Machine-learning estimates, not calculations

estimated r²SCAN predicts that diffusion of interstitial Mo in aluminum(III) oxide (space group C2/m, #12) (θ-phase, q=+3) has a migration barrier of 1.6 eV. estimated HSE gives diffusion of C-site Sn via C vacancies in carborundum (space group F-43m, #216) (3C, q=0) a migration barrier of 6.38 eV. estimated r²SCAN gives diffusion of interstitial Mn in gallium monoarsenide (q=+3) a migration barrier of 0.9 eV. estimated r²SCAN predicts that diffusion of interstitial Sb in gallium monophosphide (q=+3) has a migration barrier of 1.57 eV. ML-predicted r²SCAN predicts that diffusion of interstitial As in zinc telluride (q=+1) has a migration barrier of 0.49 eV. ML-predicted r²SCAN gives Ta migration by the interstitial mechanism in AlN (space group P63mc) (wurtzite, charge 0) a migration barrier of 1.62 eV. ML-estimated HSE gives Sb migration by the interstitial mechanism in YOF (space group R-3m) (rhombohedral, charge +1) a migration barrier of 1.45 eV. ML-predicted r²SCAN predicts that diffusion of interstitial Nb in SiGe (space group F-43m, #216) (ordered zinc-blende, q=0) has a migration barrier of 2.05 eV. ML-estimated r²SCAN predicts that diffusion of interstitial Mn in lanthanum aluminium oxide (space group R-3c, #167) (rhombohedral, q=+1) has a migration barrier of 1.22 eV. estimated r²SCAN gives diffusion of O-site S via O vacancies in tin(IV) oxide (space group P42/mnm, #136) (rutile, q=0) a migration barrier of 2.94 eV. surrogate r²SCAN gives diffusion of interstitial Ru in gallium(III) antimonide (q=+2) a migration barrier of 0.92 eV. ML-estimated r²SCAN gives diffusion of interstitial Ru in titanium(IV) oxide (space group I41/amd, #141) (anatase, q=+3) a migration barrier of 1.39 eV. surrogate r²SCAN predicts that diffusion of Al-site H via Al vacancies in aluminium has a migration barrier of 0.8 eV. ML-predicted r²SCAN gives diffusion of interstitial Si in zinc monoselenide (q=+4) a migration barrier of 1.84 eV. surrogate r²SCAN predicts that diffusion of interstitial Cr in yttrium(III) fluoride (space group Pnma, #62) (orthorhombic, q=+3) has a migration barrier of 1.86 eV. ML-estimated r²SCAN gives diffusion of interstitial Cl in elemental silicon (q=-1) a migration barrier of 1.21 eV. ML-predicted r²SCAN gives diffusion of interstitial C in zirconium(IV) oxide (space group P42/nmc, #137) (tetragonal, q=+2) a migration barrier of 1.34 eV. ML-r²SCAN gives diffusion of interstitial Cu in hafnium(IV) oxide (space group P21/c, #14) (monoclinic, q=0) a migration barrier of 1.99 eV. ML-estimated r²SCAN gives diffusion of In-site Sb via In vacancies in diindium trioxide (space group Ia-3, #206) (bixbyite, q=-3) a migration barrier of 2.24 eV. ML-r²SCAN predicts that N migration by the interstitial mechanism in GeO2 (space group P3121) (α-quartz, charge +1) has a migration barrier of 1.45 eV. estimated r²SCAN gives diffusion of Ti-site Mg via Ti vacancies in titanium(IV) carbide (space group Fm-3m, #225) (rock-salt) a migration barrier of 4.89 eV. ML-predicted r²SCAN gives Hf migration by the interstitial mechanism in CaF2 (space group Fm-3m) (fluorite-type, charge +4) a migration barrier of 2.55 eV. ML-predicted r²SCAN predicts that As migration by the vacancy mechanism in LiTaO3 (space group R3c) (rhombohedral, on O's site, paired with a vacancy of O, charge +1) has a migration barrier of 2.41 eV. estimated r²SCAN gives Cl migration by the vacancy mechanism in La2O3 (space group P-3m1) (hexagonal, on O's site, paired with a vacancy of O, charge +1) a migration barrier of 2.63 eV. ML-estimated HSE gives Ta migration by the interstitial mechanism in Y3Al5O12 (space group Ia-3d) (garnet, charge +1) a migration barrier of 1.35 eV. estimated HSE gives diffusion of O-site Te via O vacancies in magnesium monoxide (q=+1) a migration barrier of 4.08 eV. ML-estimated r²SCAN predicts that diffusion of interstitial Pd in zirconium(IV) silicate (space group I41/amd, #141) (zircon-type, q=+2) has a migration barrier of 0.81 eV. ML-HSE predicts that Nb migration by the interstitial mechanism in MoS2 (space group P63/mmc) (bulk 2H, charge +1) has a migration barrier of 1.33 eV. surrogate r²SCAN predicts that diffusion of interstitial Ga in beryllium monoxide (space group P63mc, #186) (wurtzite, q=+3) has a migration barrier of 1.43 eV. ML-r²SCAN gives Re migration by the interstitial mechanism in BAs (space group F-43m) (zinc-blende, charge 0) a migration barrier of 1.58 eV. estimated r²SCAN predicts that diffusion of Si-site F via Si vacancies in nickel monosilicide (space group Pnma, #62) (orthorhombic) has a migration barrier of 1.54 eV. estimated r²SCAN gives diffusion of interstitial La in tin(II) oxide (space group P4/nmm, #129) (tetragonal, q=+3) a migration barrier of 1.12 eV.